Machine-learning estimates

ML-DD-r²SCANH with spin-orbit coupling predicts that NaThAgP2 [#164] has an estimated bandgap energy of 1.4 eV. ML-DFT-HSE06 predicts that MgZn3Se4 [#215] has an estimated bandgap energy of 2.6 eV. ML-DFT-HSE06 gives CrIn31P32 [#215] an estimated bandgap energy of 0.9 eV. ML-DFT-HSE06 predicts that Zn6Ga3Fe4Ge2Os [P4/mmm] has an estimated bandgap energy of 0.0 eV. ML-DD-r²SCANH with spin-orbit coupling predicts that Li8Ba3Sr3Ge4N12 [#3] has an estimated bandgap energy of 3.5 eV. ML-DFT-HSE06 predicts that Cd6ZrS8 [Fm-3m] has an estimated bandgap energy of 1.9 eV. ML-DFT-HSE06 predicts that Zn2Si4Te4S3 [Pccm] has an estimated bandgap energy of 1.4 eV. ML-DFT-HSE06 predicts that Ti3Se10 [#5] has an estimated bandgap energy of 1.0 eV. ML-DFT-HSE06 gives C2H6KO10P2V2 [P-1] an estimated bandgap energy of 3.5 eV. ML-G0W0 with spin-orbit coupling predicts that KMnO4 [P21/c] has an estimated bandgap energy of 4.5 eV. ML-DFT-HSE06 predicts that FrRbTl2Cu2F12 [Imma] has an estimated bandgap energy of 3.4 eV. ML-DFT-HSE06 gives MgBr2·6H2O [#150] an estimated bandgap energy of 5.5 eV. ML-DFT-HSE06 predicts that Sr2VRh2 [Immm] has an estimated bandgap energy of 0.0 eV. ML-DFT-HSE06 predicts that Ag2TaOF5 [#146] has an estimated bandgap energy of 4.3 eV. ML-DFT-HSE06 gives GdMn2H6 [#216] an estimated bandgap energy of 2.0 eV. ML-DFT-HSE06 gives Sb2PoSe2 [R3m] an estimated bandgap energy of 0.4 eV. ML-DFT-HSE06 gives Ac3B2VO9 [P-3m1] an estimated bandgap energy of 3.0 eV. ML-DFT-HSE06 predicts that BaSrPdC2 [#34] has an estimated bandgap energy of 0.2 eV. ML-DFT-HSE06 gives Cs2TlNd3Te6 [C2/m] (remark: 4f levels left out) an estimated bandgap energy of 1.7 eV. ML-DFT-HSE06 predicts that Ti4Be6NbCu5O32 [#164] has an estimated bandgap energy of 0.2 eV. ML-DFT-HSE06 gives CuMgBeAlTe4 [#82] an estimated bandgap energy of 2.5 eV. ML-DFT-HSE06 gives PbMn2Ti3O12 [#113] an estimated bandgap energy of 1.9 eV. ML-DD-r²SCANH with spin-orbit coupling gives Ca2InSbN4 [#31] an estimated bandgap energy of 2.3 eV. ML-DFT-HSE06 predicts that C4H8N4O2 [#2] has an estimated bandgap energy of 4.9 eV.